{"formula": "Os-doped Ni at 450 K", "xc": "ML-r²SCAN", "segregation free energy at grain boundaries (ΔF_seg) [eV]": -0.16}
{"formula": "S3 Sc2", "sg": "Fddd, #70", "case": "scandium vacancy hopping, ion charge: 3, path: the easiest", "xc": "ML-HSE06 on a learned potential's paths", "diffusion barrier [eV]": 1.18}
{"formula": "ScIn3 contact on ZnSe(110)", "xc": "ML-r²SCAN", "interfacial energy [J m-2]": -0.14}
{"formula": "InN(10-10)/trigonal Si3N4(10-10)", "xc": "ML-r²SCAN+rVV10", "remark": "this method failed a lab check", "ideal work of separation (W_sep) [J m-2]": 2.38}
{"formula": "In1 Sn1 Sr4", "sg": "C2/c, #15", "xc": "ML-r²SCAN", "predicted energy band gap [eV]": 0.00}
{"formula": "Dy5 Ga2 P2 Pd4 Rh2", "sg": "I-4, #82", "case": "(103) facet", "xc": "ML-r²SCAN", "γ_surf [J m-2]": 1.38}
{"formula": "AuIn2(111)/single-layer BiOBr", "xc": "ML-r²SCAN+rVV10", "rigid work of separation [J m-2]": 0.28}
{"formula": "In1 La5 N6", "sg": "C2/m, #12", "xc": "ML-r²SCAN", "hole effective mass mp* [m₀]": 0.93}
{"formula": "hexagonal C(0001) contact on WS2(0001)", "xc": "ML-r²SCAN+rVV10 with HSE06 band edges", "remark": "this method failed a lab check", "ΦBn [eV]": 0.60}
{"formula": "Al0.6875In0.3125N/ZnO heterojunction, pseudomorphic on ZnO(0001)", "xc": "ML-HSE06 + spin-orbit coupling", "remark": "this method failed a lab check", "CBM of ZnO relative to In0.3125Al0.6875N [eV]": -0.25}
{"formula": "Mo1 Pd4 Ti5", "sg": "P4/mmm, #123", "xc": "ML-r²SCAN", "predicted energy band gap [eV]": 0.00}
{"formula": "Ga1 La1 N1", "sg": "Cmcm, #63", "case": "(131) facet", "xc": "ML-r²SCAN+rVV10", "γ_surf [J m-2]": 0.97}
{"formula": "B2 Hf2 Tc1", "sg": "P4/mbm, #127", "xc": "ML-r²SCAN", "G-modulus [GPa]": 177}
{"formula": "Ba3 Bi1 Sb2 Sc1", "sg": "P4/mmm, #123", "xc": "ML-r²SCAN", "hole effective mass mp* [m₀]": 0.58}
{"formula": "S2 Sc2 Y1", "sg": "R-3m, #166", "xc": "ML-r²SCAN", "compression modulus [GPa]": 83}
{"formula": "Cr3C(010)/SrSn2As2(0001)", "xc": "ML-r²SCAN+rVV10", "remark": "this method failed a lab check", "ideal work of separation (W_sep) [J m-2]": 2.47}
{"formula": "PdIn contact on AlSb(001)", "xc": "ML-r²SCAN", "interfacial energy [J m-2]": 0.44}
{"formula": "Ga0.3125In0.6875As/In0.75Ga0.25As0.6875P0.3125 heterojunction, pseudomorphic on GaSb(001)", "xc": "ML-HSE06 + spin-orbit coupling", "remark": "this method failed a lab check", "CBM of In0.75Ga0.25As0.6875P0.3125 relative to In0.6875Ga0.3125As [eV]": 0.15}
{"formula": "Ga1 La7 N10 Y2", "sg": "I4, #79", "xc": "ML-r²SCAN", "me* [m₀]": 0.42}
{"formula": "Ge3 Ni10 O16", "sg": "R-3m, #166", "xc": "ML-r²SCAN+U", "hole effective mass mp* [m₀]": 3.5}
{"formula": "N30 Sc6 Sn4 Ta6 Y9", "sg": "P-3m1, #164", "case": "(10-10) facet", "xc": "ML-r²SCAN", "work function [eV]": 3.84}
{"formula": "KRe3Se4Cl2", "sg": "P-1", "case": "Se vacancy", "xc": "ML-DD-RSH-CAM", "remark": "further charges may be stable", "charge-state transition level (+/0) referenced to the VBM [eV]": 0.68}
{"formula": "C44H26", "sg": "P-1", "xc": "ML-HSE06", "predicted energy band gap [eV]": 1.69}
{"formula": "NaHP2O6", "sg": "C2/c", "case": "(001) surface", "xc": "ML-RPBE", "RPBE-calculated oxygen adsorption energy ΔE_O* [eV]": 3.59}